# Predictions of a model fitted to DFT for materials that may not exist (not first-principles results)

We ran an ML model of the study of a defect (r2SCAN, against HSE06's band edges) on an interstitial hydrogen atom in Al2MgSiN4 in I-42m, #121 (remark: further charges may be stable) and found that its defect's formation energy in mid-gap, under the growth that favours it is 1.49 eV.

We ran ML-r2SCAN with HSE06 band edges on a missing boron atom in Sc2B4O9 in Pbam, #55 (at the defect's most favorable μ limit) (remark: further charges may be stable) and found that its formation energy with Fermi level in mid gap is 3.26 eV.

We ran ML-r2SCAN+rVV10 with HSE06 band edges on an interstitial hydrogen atom in CsGa2Te3 (cesium gallium telluride) in C2/m, #12 (at the defect's most favorable μ limit) (remark: further charges may be stable) and found that its formation energy with Fermi level in mid gap is 1.55 eV.

When an interstitial nickel atom in germanium disulphide in I-42d, #122 is calculated with an ML model of the study of a defect (r2SCAN, against HSE06's band edges) (remark: further charges may be stable), the defect's formation energy in mid-gap, under the growth that favours it is 1.34 eV.

When Cl vacancy in Fr2YInCl6 in Fm-3m (in the growth that favours it most) is calculated with ML-r2SCAN+rVV10 with HSE06 band edges (remark: further charges may be stable), the formation energy with Fermi level in mid gap is 1.65 eV.

When Er on Bi's site in Cs5BiMo4O16 in C2/c (in the growth that favours it most) is calculated with ML-r2SCAN with HSE06 band edges (remark: further charges may be stable), the formation energy with Fermi level in mid gap is 0.09 eV.

We ran ML-r2SCAN with HSE06 band edges on F vacancy in Na3ScF6 in P21/c (in the growth that favours it most) (remark: further charges may be stable) and found that its formation energy with Fermi level in mid gap is -1.82 eV.

We ran ML-r2SCAN with HSE06 band edges on germanium-site phosphorus in Ge3Si13 in P1, #1 (at the defect's most favorable μ limit) (remark: further charges may be stable) and found that its formation energy with Fermi level in mid gap is 0.33 eV.

When S vacancy in Ti3Cr3Ga2Ni3S14 in P-1 (in the growth that favours it most) is calculated with ML-r2SCAN with HSE06 band edges (remark: further charges may be stable), the formation energy with Fermi level in mid gap is 1.79 eV.

When O vacancy in Ni6SiO8 in Fm-3m (in the growth that favours it most) is calculated with ML-r2SCAN with HSE06 band edges (remark: further charges may be stable), the formation energy with Fermi level in mid gap is 2.45 eV.

When a native hydrogen interstitial in C7H11NO7 in P21, #4 (at the defect's most favorable μ limit) is calculated with ML-r2SCAN with HSE06 band edges (remark: further charges may be stable), the formation energy with Fermi level in mid gap is 1.48 eV.

When sodium-site magnesium in Na2LaNbO5 (sodium lanthanum niobium oxide) in P4/nmm, #129 (at the defect's most favorable μ limit) is calculated with ML-r2SCAN with HSE06 band edges (remark: further charges may be stable), the formation energy with Fermi level in mid gap is -0.48 eV.

When C on S's site in Zn5In4Y4S17 in I-4 is calculated with an ML model of the study of a defect (r2SCAN+rVV10, against HSE06's band edges) (remark: further charges may be stable), the defect's formation energy in mid-gap, under the growth that favours it is 3.85 eV.

We ran ML-r2SCAN with HSE06 band edges on a missing magnesium atom in Pt2Sn2Sc6Mg3S14 in Pmn21, #31 (at the defect's most favorable μ limit) (remark: further charges may be stable) and found that its formation energy with Fermi level in mid gap is 0.50 eV.

When an interstitial nitrogen atom in Hg2CuBS4 in I-4, #82 is calculated with an ML model of the study of a defect (r2SCAN, against HSE06's band edges) (remark: further charges may be stable), the defect's formation energy in mid-gap, under the growth that favours it is 3.76 eV.

When calcium-site erbium in calcium lanthanum sulphide in Pnma, #62 (at the defect's most favorable μ limit) is calculated with ML-r2SCAN with HSE06 band edges (remark: further charges may be stable), the formation energy with Fermi level in mid gap is -1.01 eV.

We ran ML-r2SCAN with HSE06 band edges on selenium-site bromine in Ga4HgP4Se in R3m, #160 (at the defect's most favorable μ limit) (remark: further charges may be stable) and found that its formation energy with Fermi level in mid gap is 0.76 eV.

We ran ML-r2SCAN with HSE06 band edges on a tellurium antisite on the cadmium site in Cd2MoO7Te in P21, #4 (at the defect's most favorable μ limit) (remark: further charges may be stable) and found that its formation energy with Fermi level in mid gap is 0.69 eV.

When F on S's site in PbBi2S4 in R-3m (in the growth that favours it most) is calculated with ML-r2SCAN+rVV10 with HSE06 band edges (remark: further charges may be stable), the formation energy with Fermi level in mid gap is 0.19 eV.

When an interstitial hydrogen atom in palladium monosulfide in P42/m, #84 is calculated with an ML model of the study of a defect (r2SCAN, against HSE06's band edges) (remark: further charges may be stable), the defect's formation energy in mid-gap, under the growth that favours it is 0.31 eV.

We ran ML-r2SCAN with HSE06 band edges on oxygen-site fluorine in PtMgSr2BaO6 in P-1, #2 (at the defect's most favorable μ limit) (remark: further charges may be stable) and found that its formation energy with Fermi level in mid gap is 1.73 eV.

We ran ML-r2SCAN with HSE06 band edges on a missing silicon atom in ZnCu2SiSe2S2 in C2, #5 (at the defect's most favorable μ limit) (remark: further charges may be stable) and found that its formation energy with Fermi level in mid gap is 3.41 eV.

We ran ML-r2SCAN+rVV10 with HSE06 band edges on a tin antisite on the silicon site in SnCd2SiAs4 in I-4, #82 (at the defect's most favorable μ limit) (remark: further charges may be stable) and found that its formation energy with Fermi level in mid gap is 0.02 eV.

We ran ML-r2SCAN+rVV10 with HSE06 band edges on a missing aluminum atom in BeGaAlTe4 (beryllium gallium aluminum telluride) in I-4, #82 (at the defect's most favorable μ limit) (remark: further charges may be stable) and found that its formation energy with Fermi level in mid gap is 1.55 eV.

When Fe on Al's site in RbAlSiO4 in Pna21 (in the growth that favours it most) is calculated with ML-r2SCAN with HSE06 band edges (remark: further charges may be stable), the formation energy with Fermi level in mid gap is 0.31 eV.

We ran an ML model of the study of a defect (r2SCAN+rVV10, against HSE06's band edges) on antimony-site oxygen in SbS2 in C2/m, #12 (remark: further charges may be stable) and found that its defect's formation energy in mid-gap, under the growth that favours it is 1.35 eV.

When gallium-site magnesium in Ga2BaSi2O8 in C2/c, #15 (at the defect's most favorable μ limit) is calculated with ML-r2SCAN with HSE06 band edges (remark: further charges may be stable), the formation energy with Fermi level in mid gap is 0.69 eV.

When Mn on Hf's site in Hf3Zr3Ge2O16 in P-1 (in the growth that favours it most) is calculated with ML-r2SCAN with HSE06 band edges (remark: further charges may be stable), the formation energy with Fermi level in mid gap is 0.86 eV.

When iron-site manganese in iron ditelluride in Pnnm, #58 is calculated with an ML model of the study of a defect (r2SCAN, against HSE06's band edges) (remark: further charges may be stable), the defect's formation energy in mid-gap, under the growth that favours it is 0.57 eV.

When an interstitial yttrium atom in Ra3Fe4O9 (radium iron oxide) in P-1, #2 is calculated with an ML model of the study of a defect (r2SCAN, against HSE06's band edges) (remark: further charges may be stable), the defect's formation energy in mid-gap, under the growth that favours it is 2.50 eV.

We ran ML-r2SCAN with HSE06 band edges on Zn on Hg's site in Be2HgZnS4 in I-42m (in the growth that favours it most) (remark: further charges may be stable) and found that its formation energy with Fermi level in mid gap is -0.06 eV.

We ran ML-r2SCAN with HSE06 band edges on magnesium-site lithium in Zn3Mg2SeS4 in I-4m2, #119 (at the defect's most favorable μ limit) (remark: further charges may be stable) and found that its formation energy with Fermi level in mid gap is 0.03 eV.